## amorphous SiO2/HfO2 gate stack with 50% B–50% Sc oxide dipole layer
ML-DFT (r2SCAN) results
remark: a learned potential made the glass; this method failed a lab check; the HfO2 is largely crystalline
Vth change: -0.17 V

## amorphous SiO2/HfO2 gate stack with 50% Po–50% Zr oxide dipole layer
ML-DFT (r2SCAN) results
remark: a learned potential made the glass; this method failed a lab check; the HfO2 is largely crystalline
Vth change: -0.68 V